Estimates from a network trained on simulations for possibly hypothetical materials (not simulated directly).

We ran ML-r2SCAN on Y3AlTiS7 (space group P6_3) and found that its direction-averaged coefficient of linear thermal expansion (CLTE) at room temperature is 10.9 10⁻⁶/K.
When Hf3O3N2 (space group P1) is calculated with ML-r2SCAN, quasi-harmonic to first order, the r2SCAN-calculated average linear thermal expansivity at room temperature is 4.4 10⁻⁶/K.
We ran ML-r2SCAN on Cs3V3BS8 (space group P-1) and found that its direction-averaged coefficient of linear thermal expansion (CLTE) at room temperature is 22.9 10⁻⁶/K.
We ran ML-r2SCAN, quasi-harmonic to first order on TePdS (space group P2_12_12_1) and found that its r2SCAN-calculated average linear thermal expansivity at room temperature is 9.8 10⁻⁶/K.